Machine-learning estimates, not calculations

La (111) on ZrSi (111) by ML-estimated r2SCAN+rVV10 (remark: this method has passed no lab check, and failed one on pairs that react) => work of separation W$_{sep}$ 2.35 J m⁻²
cubic YbIn (110) on rhombohedral Cs$_2$O (0001) by ML-estimated r2SCAN+rVV10 (remark: this method failed a lab check: work of separation) => work of separation W$_{sep}$ 0.6 J m⁻²
Y (0001) on CdF$_2$ (111) by ML-estimated r2SCAN+rVV10 (remark: this method failed a lab check: a work of adhesion's change between two substrates) => work of separation W$_{sep}$ 3.2 J m⁻²
tetragonal ZrO$_2$ (001) on tetragonal PbClF (001) by ML-estimated r2SCAN+rVV10 => work of separation W$_{sep}$ 0.34 J m⁻²